Estimates, from a fitted model

Columns: ML-estimated band gap [eV]; ML-estimated volume per atom V₀ [Å³]
BaSeF (C2/m, no. 12), 2.1 24.5
CeP2PrO8, 4.2 12.65
Tl5P8Pt, 0.74 22.9
Zn2Se3O8 (C2/c, no. 15), 4.4 13.95
Cu2ZnSn0.2Si0.8S4, 2.5 18.57
NdCd3P3, 0.8 23.5
Bi6NiTe10, 0.12 31.9
Al4Ge0.11Pb2.89O12, 3.0 10.94
S0.57O0.43, 3.1 20.5
Fe3Mo4O16F, 2.1 13.99
Li0.2Ag1.8SrGeTe4, 0.9 29.9
Mg0.6Sn0.4O, 2.7 13.97
Sr5Sc3Pd3S13, 1.3 22.0
Mg6Zn3SnGe3Te13, 1.2 28.2
RbCuBr3, 1.7 29.4
Ga0.97In0.03As, 1.4 22.8